# Properties predicted by machine learning for materials that may not exist

With ML-r2SCAN+U, we obtain for Ca3ScFe2Ga8 in Amm2 an elastic stiffness constant C13 of 33 GPa. Calculations on rhombohedral intermetallic Sr₃Au₂Al₇ in R3̄m with ML-r2SCAN yield an elastic stiffness constant C13 of 40 GPa. With ML-r2SCAN+rVV10 and HSE06, we obtain for YInTe3 in C2/m an elastic stiffness constant C13 of 19 GPa. Calculations on tetragonal intermetallic LaCu₄Be₃ in P4/mmm with ML-r2SCAN yield an elastic stiffness constant C13 of 74 GPa. With ML-r2SCAN, we obtain for hexagonal zirconium iron phosphide (ZrFe₆P₄) in P6̄m2 an elastic stiffness constant C13 of 76 GPa. Calculations on monoclinic Si₆H₁₆V₂O₆P₂Pb in C2/c with ML-r2SCAN+rVV10 yield an elastic stiffness constant C13 of 15 GPa. Calculations on Sc4RuAg2Sr in Cmmm with ML-r2SCAN yield an elastic stiffness constant C13 of 47 GPa. Calculations on tetragonal intermetallic Mn₇GaSnIr₅ in P4̄m2 with ML-r2SCAN yield an elastic stiffness constant C13 of 139 GPa. Calculations on tetragonal Ag₂Ga₈Zn₆Ca₃Ba₁₇ in P4̄m2 with ML-r2SCAN yield an elastic stiffness constant C13 of 13 GPa. With ML-r2SCAN, we obtain for trigonal SiCu₂ in P3̄m1 an elastic stiffness constant C13 of 94 GPa. With ML-r2SCAN, we obtain for tetragonal Zn₄Ba₂Ge₃Sb in P4̄m2 an elastic stiffness constant C13 of 36 GPa. Calculations on orthorhombic ordered Sr₀.₅Ba₀.₅Ag₃ in Pmm2 with ML-r2SCAN yield an elastic stiffness constant C13 of 33 GPa. Calculations on CaRhGa11 in C2/m with ML-r2SCAN yield an elastic stiffness constant C13 of 55 GPa. Calculations on orthorhombic NdO₂H₂F in Pnma with ML-r2SCAN yield an elastic stiffness constant C13 of 49 GPa. With ML-r2SCAN+U, we obtain for orthorhombic gold iron oxide (Au₂FeO₄) in Fddd an elastic stiffness constant C13 of 62 GPa. With ML-r2SCAN, we obtain for triclinic Ni₃Ga₂Al₄Ge₆Se₆ in P1 an elastic stiffness constant C13 of 43 GPa.